Surrogate-model predictions for materials that may not exist.

ML-r2SCAN+rVV10 with HSE06 band edges run on Sb(0001)/Mg3Nb6O11(11-20) Schottky contact (remark: this method failed a lab check) finished: n-type Schottky barrier = 0.55 eV
ML-hybrid DFT (HSE06) run on Si4H12CuN10O2 (P21/c) finished: predicted VBM–CBM gap = 3.80 eV
ML-r2SCAN+rVV10 run on AgSi2As3 (Cc) finished: α_V/3 at 300 K = 6.4 ppm/K
ML-PBEsol+U run on Ba6Mo2ON6 (R-3) finished: ε_inf = 7.52
ML-DFT (r2SCAN) run on HfIn2 (I4/mmm), (001) facet finished: specific surface energy = 0.93 J/m2
ML-DFT (r2SCAN) run on neodymium sesquioxide (Ia-3) (remark: without LO-TO splitting) finished: top zone-centre optical mode = 547 cm-1
ML-DFT (r2SCAN) run on TlAgSc2Te4 (Cmcm) finished: bulk modulus = 41.8 GPa
ML-r2SCAN, quasi-harmonic to first order run on Co2CrGa (F-43m) finished: direction-averaged linear expansion coefficient α_L(300 K) computed with the r2SCAN functional = 12.1 ppm/K
ML-DFT (r2SCAN) run on Li3Pd2Ge2 (R-3m) finished: bulk modulus = 77 GPa
ML-HSE06, on the structure from r2SCAN+rVV10 run on SiSeO4 (Cc) finished: electronic contribution to the relative permittivity at the HSE06 level = 2.73
ML-r2SCAN+rVV10 run on NiAl(110) deposited on NaCl(110) (remark: this method failed a lab check) finished: W_sep = 0.39 J/m2
ML-DFT (r2SCAN) run on TaInFeSiPd8 (P-62m) finished: Drude plasma energy ħΩ_p = 2.73 eV
ML-DFT (r2SCAN) run on a-Fe–Al–B (68 at.% Fe, 20 at.% Al and 12 at.% B) (remark: a learned potential made the glass; the modulus is about 15% above a fully relaxed glass's) finished: elastic modulus (E) = 150 GPa
ML-r2SCAN+rVV10 run on B(01-12) covered by PtSi(100) (remark: this method failed a lab check) finished: W_sep = 3.32 J/m2
ML-DFT (r2SCAN) run on ZnMo3O8 (C2/m) finished: average LTC at 300 K excluding isotope scattering, from r2SCAN Boltzmann transport calculations = 3.6 W m-1 K-1
ML-hybrid DFT (HSE06) run on hafnium(IV) selenite (P21/c) finished: ε_inf = 3.26